Calculated results with some random noise added

crystal & symmetry & case & theory & remark & result \\
\hline
In2O3 & Ia-3 & Mn migration by the interstitial mechanism, bixbyite, charge +2, unpaired electrons: 5 & approximate DFT-r2SCAN & - & 3D migration barrier 0.59 eV \\
α-quartz SiO2 & P3221 & vacancy of Si next to interstitial Li & approximate DFT-HSE06 & the atom fills the vacancy; v_Si–Li_i(-3) may not be converged; v_Si(-4) may not be converged & binding energy Eb for V_Si⁴⁻ + Li_i⁺ ⇌ (V_Si-Li_i)³⁻ (energy released on pairing) 5.72 eV \\
cubic GaAs & - & pair made of a beryllium atom occupying a gallium lattice site and the lithium interstitial & approximate DFT-HSE06 & - & binding energy Eb for neutral pair from neutral constituents (energy released on pairing) 1.77 eV \\
ZrO2 & #14 & vacancy-assisted diffusion of substitutional aluminum on zirconium sites, monoclinic, net charge -5 & approximate DFT-r2SCAN & The guest and the vacancy have formal charges of one sign, so they may repel, and be kept together only by the definition & migration energy (Em) parallel to [0 0 1] 1.3 eV \\
periclase (MgO) & - & pair made of a lithium atom occupying a magnesium lattice site and a vacancy on the oxygen sublattice & approximate DFT-HSE06 & - & donor level (+/0) above Ev 3.39 eV \\
monoclinic HfO2 & - & hydrogen interstitial & approximate DFT-HSE06 & - & transition level (+/−) above Ev 3.85 eV \\
wurtzite ZnO & #186 & pair made of a magnesium atom occupying a zinc lattice site and a nitrogen atom occupying an oxygen lattice site & approximate DFT-HSE06 & - & acceptor ionization energy (0/−) 1.56 eV \\
NiSi2 & #225 & vacancy-assisted diffusion of substitutional tantalum on nickel sites, fluorite-type & approximate DFT-r2SCAN & In r2SCAN the search met a form with two or more host atoms on other elements' sites, 1.7 eV under the path's top & 3D migration barrier 2.93 eV \\
alpha-GaN & - & pair made of a manganese atom occupying a gallium lattice site and the lithium interstitial & approximate DFT-HSE06 & - & double donor level (2+/+) above Ev 0.31 eV \\
diamond-cubic Ge & - & pair made of a substitutional aluminum atom and a substitutional aluminum atom & approximate DFT-HSE06 & Al_Ge–Al_Ge(0) may not be converged & binding energy Eb for Al_Ge⁻ + Al_Ge⁻ + 2 h⁺ ⇌ (Al_Ge-Al_Ge)⁰ (energy released on pairing) -0.39 eV \\
rutile GeO2 & - & pair made of an aluminum atom occupying a germanium lattice site and a vacancy on the oxygen sublattice & approximate DFT-HSE06 & - & binding energy Eb for Al_Ge⁻ + V_O²⁺ ⇌ (Al_Ge-V_O)⁺ (energy released on pairing) 1.04 eV \\
β-Si3N4 & - & pair made of a vacancy on the silicon sublattice and the oxygen interstitial & approximate DFT-HSE06 & v_Si–O_i can rearrange into a lower defect; v_Si can rearrange into a lower defect & binding energy Eb for Fermi energy at the valence band edge (energy released on pairing) 4.56 eV \\
wurtzite AlN & P63mc & Be on Al's site next to a vacancy of Al & approximate DFT-HSE06 & Be_Al–v_Al(-4) may not be converged; Be_Al–v_Al can rearrange into a lower defect; v_Al can rearrange into a lower defect & binding energy Eb for Be_Al⁻ + V_Al³⁻ ⇌ (Be_Al-V_Al)⁴⁻ (energy released on pairing) -1.32 eV \\
hexagonal La2O3 & #164 & pair made of a germanium atom occupying a lanthanum lattice site and a vacancy on the lanthanum sublattice & approximate DFT-HSE06 & the host may rearrange around Ge_La–v_La(+1); the host may rearrange around Ge_La–v_La(0); Ge_La–v_La can rearrange into a lower defect & donor level (+/0) above Ev 1.48 eV \\
Y3Al5O12 & #230 & interstitial molybdenum (Mo_i) diffusion, garnet, triply positive, unpaired electrons: 3 & approximate DFT-r2SCAN & - & 3D migration barrier 1.64 eV \\
C & #227 & interstitial cobalt (Co_i) diffusion, diamond-cubic, singly positive, unpaired electrons: 2 & approximate DFT-r2SCAN & - & 3D migration barrier 0.79 eV \\
hafnon (HfSiO4) & - & pair made of a boron atom occupying a silicon lattice site and a boron atom occupying a silicon lattice site & approximate DFT-HSE06 & the host may rearrange around B_Si–B_Si(+1); a lower state of B_Si–B_Si(+1) may be missing & binding energy Eb for B_Si⁰ + B_Si⁺ ⇌ (B_Si-B_Si)⁺ (energy released on pairing) 2.17 eV \\
HfZrO4 & Pc & Al on Zr's site next to Si on Hf's site, an ordered alloy & approximate DFT-HSE06 & - & binding energy Eb for Al_Zr⁻ + Si_Hf⁺ ⇌ (Al_Zr-Si_Hf)⁰ (energy released on pairing) 0.8 eV \\
BeO & #186 & vacancy-assisted diffusion of substitutional fluorine on oxygen sites, wurtzite, triply positive & approximate DFT-r2SCAN & The guest and the vacancy have formal charges of one sign, so they may repel, and be kept together only by the definition & migration barrier within the (0 0 1) plane 2.32 eV \\
alpha-Al2O3 & R-3c & Cl on O's site next to Hf on Al's site & approximate DFT-HSE06 & the host may rearrange around Cl_O–Hf_Al(-2); the host may rearrange around Cl_O(-1) & binding energy Eb for Cl_O⁻ + Hf_Al⁻ ⇌ (Cl_O-Hf_Al)²⁻ (energy released on pairing) 1.87 eV \\
4H-SiC & P63mc & interstitial H next to interstitial N & approximate DFT-HSE06 & N_i can rearrange into a lower defect & binding energy Eb for H_i⁺ + N_i⁻ ⇌ (H_i-N_i)⁰ (energy released on pairing) 3.78 eV \\
Cu2O & #224 & interstitial sulfur (S_i) diffusion, cuprite, net charge 0, unpaired electrons: 2 & approximate DFT-r2SCAN & - & 3D migration barrier 1.01 eV \\
zinc-blende CdTe & F-43m & vacancy of Te next to a vacancy of Te & approximate DFT-HSE06 & - & binding energy Eb for V_Te²⁺ + V_Te²⁺ ⇌ (V_Te-V_Te)⁴⁺ (energy released on pairing) -1.09 eV \\
monoclinic Ga2O3 & - & pair made of a nitrogen atom occupying an oxygen lattice site and a vacancy on the gallium sublattice & approximate DFT-HSE06 & N_O–v_Ga can rearrange into a lower defect; v_Ga can rearrange into a lower defect & binding energy Eb for neutral pair from neutral constituents (energy released on pairing) 3.23 eV \\